Properties predicted by machine learning for possibly hypothetical materials.

With ML-r2SCAN+rVV10, we obtain for the Pt3Sn(111)–V2C(111) interface (remark: this method failed a lab check) a work of separation of 3.63 J/m².